# Machine-learning estimates for real and hypothetical materials (not first-principles results)

Calculations on the calcium magnesium bismuth arsenide CaMg2BiAs (space group P3m1, No. 156) (temperature: 300) with ML-r²SCAN+rVV10 yield a direction-averaged phonon thermal conductivity of the isotopically pure crystal at room temperature from the Boltzmann transport equation with r2SCAN of 3.8 W/mK.

Calculations on Mg2BeTeO6 (space group R3, No. 146) (at T = 300 K) with ML-r2SCAN meta-GGA yield an isotope-pure lattice thermal conductivity (LTC) of 13.1 W/mK.

With ML-r2SCAN meta-GGA, we obtain for BaAl2GeN4 (space group Pmma) (at 300 K) an isotope-pure lattice thermal conductivity (LTC) of 14.4 W/mK.

With ML-r2SCAN meta-GGA, we obtain for the tantalum iron aluminum antimonide Ta2Fe3AlSb (space group R3m, No. 160) (temperature: 300) a direction-averaged phonon thermal conductivity of the isotopically pure crystal at room temperature from the Boltzmann transport equation with r2SCAN of 15.9 W/mK.